Machine-learned estimates follow: all values approximate what the named method would give, and none is a calculation or measurement. Some random noise has been added.

Our surrogate r2SCAN estimate of the interface segregation energy (lowest-energy interface site minus semiconductor bulk site) for the Ni3Sn4/Ge(110) interface with interstitial Pt (remark: an idealized interface) is -2.0 eV.
The surrogate r2SCAN functional places the interfacial dopant segregation energy for an extra Mo atom between lattice sites at an interface site in the HfGe (FeB type)/Si(111) stack (remark: an idealized interface) at -3.4 eV.
The surrogate r2SCAN functional places the segregation energy (minimum dopant energy over interface sites minus its energy within the semiconductor) for an extra Mn atom between lattice sites at the plane of contact between MgIn (relaxed from COD 1538230) and Si(001) (remark: an idealized interface) at -2.0 eV.
As for a substitutional Ge atom where HfIr3 meets Si(001) (remark: an idealized interface), the interfacial segregation energy with surrogate r2SCAN comes out at 0.1 eV.
Density functional theory with surrogate r2SCAN puts the segregation energy per dopant atom for an extra C atom between lattice sites at the plane of contact between TiIr (relaxed from COD 1523519) and Si(110) (remark: an idealized interface) at -2.93 eV.
The short answer is that the surrogate r2SCAN solute segregation energy (energy with the dopant at its preferred interface site less that with it in the semiconductor) for Se on the Si sublattice at the interface that Si(001) forms with TaMoN (remark: an idealized interface) is -2.24 eV.
System: the Ag interstitial at the interface of amorphous Al0.6Nd0.4O1.5 on Si(001) (remark: an idealized interface; a learned potential made the glass); functional: surrogate r2SCAN; interface segregation energy (lowest-energy interface site minus semiconductor bulk site): -1.04 eV.
For the minimum segregation energy (interface minus semiconductor interior, at the most favourable site) of H at an interstitial site at the boundary between Si(111) and a film of Lu3Si5 (AlB2 type with ordered vacancies) (remark: an idealized interface), surrogate r2SCAN yields -1.2 eV.
With exchange and correlation described by surrogate r2SCAN, the interface segregation energy for interstitial Fe at the interface of Si(001) with an overlayer of amorphous Al2Hf2O7 (remark: an idealized interface; a learned potential made the glass) is -0.06 eV.
Here the best-site segregation energy (interface minus semiconductor interior) for Ta2Si on SiGe(001) with In on a host lattice site at the interface (remark: an idealized interface) is given by surrogate r2SCAN as 0.1 eV.
The segregation energy (final minus initial energy as the dopant leaves the semiconductor interior for the best interface site) for Ni at an interstitial site at the plane of contact between Hf4CuSi4 and Si(110) (remark: an idealized interface), according to surrogate r2SCAN, is -1.7 eV.
For a system consisting of the Pt_i defect at the junction of Be and Ge(111) (remark: an idealized interface), the surrogate r2SCAN interface segregation energy (lowest-energy interface site minus semiconductor bulk site) is -0.7 eV.
For S substituting for Si at the TiB2 (AlB2 type)/Si(111) interface (remark: an idealized interface), we find the surrogate r2SCAN segregation energy to be about -3.02 eV.
Applied to the BaGe6/Si(110) heterointerface hosting P on a host lattice site (remark: an idealized interface), surrogate r2SCAN gives the interface segregation energy (referenced to the dopant inside the semiconductor, negative if the best interface site attracts it) as -0.98 eV.
